Predictions of a model fitted to DFT for materials that may not exist (not first-principles results)

Formula	Functional	Remark	Young modulus [GPa]
non-crystalline C:H (30 at.% H, 3.189 g/cc)	ML-r2SCAN+rVV10	a learned potential made the glass	682
non-crystalline B₂₁.₆Si₁₄.₆Sr₁.₁O₆₂.₇	ML-r2SCAN+rVV10	a learned potential made the glass	36.3
amorphous Ge24Sb18Se58	ML-r2SCAN+rVV10	a learned potential made the glass	20.5
non-crystalline germanium-arsenic-tellurium-selenium (36 at.% Ge, 18 at.% As, 43 at.% Te and 3 at.% Se)	ML-r2SCAN+rVV10	a learned potential made the glass	26.3
non-crystalline bismuth-selenium-sulfur (22 at.% Bi, 54 at.% Se and 24 at.% S)	ML-r2SCAN+rVV10	a learned potential made the glass	17.0
amorphous Ga20Te61Se19	ML-r2SCAN+rVV10	a learned potential made the glass	22.1
amorphous Si77Sr23 oxynitride with 36% N	ML-r2SCAN+rVV10	a learned potential made the glass	99
amorphous La59Si41 oxide	ML-r2SCAN+rVV10	a learned potential made the glass	78
non-crystalline Hf₂₂.₈Ti₁₁.₇O₅₈.₃N₇.₂	ML-r2SCAN+rVV10	a learned potential made the glass	148
non-crystalline arsenic-tellurium-selenium (11 at.% As, 43 at.% Te and 46 at.% Se)	ML-r2SCAN+rVV10	a learned potential made the glass	16.5
amorphous cobalt-hafnium-silicon (79 at.% Co, 9 at.% Hf and 12 at.% Si)	ML-DFT (r2SCAN)	a learned potential made the glass; the modulus is about 15% above a fully relaxed glass's	160
non-crystalline lead-antimony-sulfur (28 at.% Pb, 31 at.% Sb and 41 at.% S)	ML-r2SCAN+rVV10	a learned potential made the glass	25.3
non-crystalline germanium-arsenic-antimony-selenium (40 at.% Ge, 13 at.% As, 23 at.% Sb and 24 at.% Se)	ML-r2SCAN+rVV10	a learned potential made the glass	37.7
non-crystalline Ti₂₀.₈Si₈.₅Zn₆O₆₄.₇	ML-r2SCAN+rVV10	a learned potential made the glass	99
non-crystalline Ti₂₇.₉Pb₃.₄W₂.₄O₆₆.₃	ML-r2SCAN+rVV10	a learned potential made the glass	98
non-crystalline ITZO (In:Zn:Sn = 51:32:17)	ML-r2SCAN+rVV10	a learned potential made the glass	108
non-crystalline Hf₁₅.₃Si₁₁.₄Al₈O₆₅.₃	ML-r2SCAN+rVV10	a learned potential made the glass	112
non-crystalline Ti₂₀.₉Ge₇.₅Ta₄.₂O₆₇.₄	ML-r2SCAN+rVV10	a learned potential made the glass	98
non-crystalline selenium-sulfur (91 at.% Se and 9 at.% S)	ML-r2SCAN+rVV10	a learned potential made the glass	11.2
non-crystalline P₂₀.₄Ti₆Si₃.₆O₇₀.₁	ML-r2SCAN+rVV10	a learned potential made the glass	61
amorphous Ta73Ba27 oxide	ML-r2SCAN+rVV10	a learned potential made the glass	68
amorphous B49Hf37Zr14 oxide	ML-r2SCAN+rVV10	a learned potential made the glass	97
non-crystalline Ga₂₇.₇Si₁₀.₂O₆₂	ML-r2SCAN+rVV10	a learned potential made the glass	90
non-crystalline Al₂₉.₁Ti₅.₆Pb₃.₂Mg₂O₆₀.₁	ML-r2SCAN+rVV10	a learned potential made the glass	128